Estimates for ideal, clean interfaces

formula	theory	ideal work of separation (W_sep) [J/m²]
CuAl(001) [C2/m] on a TbTe(100) [Fm-3m] substrate	surrogate r2SCAN+rVV10	1.46
Pm-3m VRh3(111) on Im-3m Ta(111)	surrogate r2SCAN+rVV10	4.78
MoP(10-10) [P-6m2] on a CoPt(101) [P4/mmm] substrate	surrogate r2SCAN+rVV10	3.47
CoSn(0001) [P6/mmm] on a Sc3InN(110) [Pm-3m] substrate	surrogate r2SCAN+rVV10	2.73